Estimated by a model fitted to DFT

Within estimated r2SCAN+rVV10, fcc Co (111)/fluorite CaF₂ (111) (remark: this method failed a lab check: work of separation) is found to have a work of separation of 0.51 J m⁻².
P4/mbm Mo3B2(100) on F-43m NiMnSb(110) was studied in estimated r2SCAN+rVV10, where its work of separation equals 3.66 J m⁻².
Within estimated r2SCAN+rVV10, marcasite-type CuSe₂ (010)/tetragonal Ir₃Si (001) is found to have a work of separation of 2.43 J m⁻².
rhombohedral NaInSe₂ (101̄4)/rhombohedral KTbS₂ (101̄4) was studied in estimated r2SCAN+rVV10, where its work of separation equals 0.83 J m⁻².
fluorite-type PtIn₂ (110)/D022 NbGa₃ (001) was studied in estimated r2SCAN+rVV10, where its work of separation equals 2.2 J m⁻².
Within estimated r2SCAN+rVV10, rhombohedral LaSb₅O₁₂ (101̄4)/rhombohedral InBO₃ (101̄4) is found to have a work of separation of 0.52 J m⁻².
Within estimated r2SCAN+rVV10, rhombohedral LaCuO₃ (011̄2)/cubic Ca (100) is found to have a work of separation of 5.44 J m⁻².
fcc Ag (100)/cubic Si (100) was studied in estimated r2SCAN+rVV10 (remark: this method failed a lab check: work of separation), where its work of separation equals 1.96 J m⁻².
Im-3m Li(110) on P-3m1 CaCd2P2(10-11) was studied in estimated r2SCAN+rVV10 (remark: this method failed a lab check: work of separation), where its work of separation equals 1.19 J m⁻².
I4/mmm NbPd3(101) on Fm-3m ZrO2(111) was studied in estimated r2SCAN+rVV10 (remark: this method failed a lab check: work of separation), where its work of separation equals 1.97 J m⁻².
monoclinic Lu₂WO₆ (101)/orthorhombic BaCeO₃ (001) was studied in estimated r2SCAN+rVV10, where its work of separation equals 2.12 J m⁻².
spinel Mg₂GeO₄ (111)/hexagonal perovskite Ba₅Nb₄O₁₅ (0001) was studied in estimated r2SCAN+rVV10, where its work of separation equals 2.02 J m⁻².
Within estimated r2SCAN+rVV10, a Co (0001) coating on Ti-terminated CaTiO₃ (010) (remark: this method failed a lab check: a work of adhesion's change between two substrates) is found to have a work of separation of 1.63 J m⁻².
Fm-3m Yb(111) on R-3m Bi4Se3(0001) was studied in estimated r2SCAN+rVV10, where its work of separation equals 1.36 J m⁻².
Nb(110) on MgWO4(010) (wolframite structure) was studied in estimated r2SCAN+rVV10 (remark: this method failed a lab check: a work of adhesion's change between two substrates), where its work of separation equals 1.67 J m⁻².
cubic Ir₃Ge₇ (100)/L12 VIr₃ (100) was studied in estimated r2SCAN+rVV10, where its work of separation equals 4.21 J m⁻².